Machine-learning estimates, not calculations

compound	theory	remark	ideal work of separation [J/m^2]
HgPo(100) covered by Ti3O(0001)	surrogate r2SCAN+rVV10	-	2.95
Pmc21 AlGaN2(100) [wurtzite (11-20)] on Fm-3m Mg2Si(110)	surrogate r2SCAN+rVV10	-	1.46
TiAl(001) covered by Mg(10-11)	surrogate r2SCAN+rVV10	-	2.67
AlGaAs2(100) [zincblende (110)] covered by LiZnN(110)	surrogate r2SCAN+rVV10	-	1.37
Mo2GaC(10-10) covered by PtGe2(101)	surrogate r2SCAN+rVV10	-	2.02
MgWO4(010) covered by TeO2(101)	surrogate r2SCAN+rVV10	-	0.6
CoGa3(100) covered by Cu2GeTe3(010)	surrogate r2SCAN+rVV10	-	1.27
Ca2Si(001) covered by Sn(110)	surrogate r2SCAN+rVV10	this method failed a lab check: work of separation	1.52